Approximate values from a learned model for known or invented materials.

compound & theory & remark & Schottky barrier to the conduction band [eV] \\
\hline
monolayer GaSe on Bi(01-12) & ML-r2SCAN+rVV10 with HSE06 band edges & this method failed a lab check & 0.80 \\
single-layer α-In₂Se₃ (tetrahedral In down)/Rh(110) & ML-r2SCAN+rVV10 with HSE06 band edges & this method failed a lab check & 0.28 \\
single-layer MoTe₂/PtTe & ML-r2SCAN+rVV10 with HSE06 band edges & this method failed a lab check & 0.96 \\
single-layer GeSe/TiS₂ & ML-r2SCAN+rVV10 with HSE06 band edges & this method failed a lab check & 1.83 \\
single-layer MoSSe (Se side down)/Tl(0001) & ML-r2SCAN+rVV10 with HSE06 band edges & this method failed a lab check & 0.45 \\
single-layer PbI₂/Fe(100) & ML-r2SCAN+rVV10 with HSE06 band edges & this method failed a lab check & 0.39 \\
single-layer WSSe (S side down)/Tl(0001) & ML-r2SCAN+rVV10 with HSE06 band edges & this method failed a lab check & 0.21 \\
single-layer PtSe₂/In(101) & ML-r2SCAN+rVV10 with HSE06 band edges & this method failed a lab check & 0.62 \\
monolayer ZrSe2 on TaC(100) & ML-r2SCAN+rVV10 with HSE06 band edges & this method failed a lab check & 0.23 \\
single-layer SnO/Pt(111) & ML-r2SCAN+rVV10 with HSE06 band edges & this method failed a lab check & 1.79 \\
monolayer α-In2Se3 (tetrahedral In down) on W(100) & ML-r2SCAN+rVV10 with HSE06 band edges & this method failed a lab check & 0.40 \\
monolayer ZrSe2 on As(01-12) & ML-r2SCAN+rVV10 with HSE06 band edges & this method failed a lab check & 0.23 \\